Estimated by a model fitted to DFT

surrogate HSE06 gives Ag on Hf's site next to interstitial Na in monoclinic HfO2 (remark: shallow levels aren't counted) a 0/-1 level, VBM-referenced of 1.43 eV.
ML-HSE06 gives Be on In's site next to Nb on In's site in CuAu-I ordered InGaAs2 (an ordered alloy) a binding energy (positive if they attract) (Fermi level at mid-gap) of 0.47 eV.
ML-r2SCAN predicts that Fe atom at an interstitial site carrying total charge +3 in MgO in Fm-3m (rock-salt) has a long-range migration barrier of 0.8 eV.
surrogate HSE06 predicts that As on N's site next to Nb on Al's site in wurtzite AlN has a E_B (neutral) of 0.72 eV.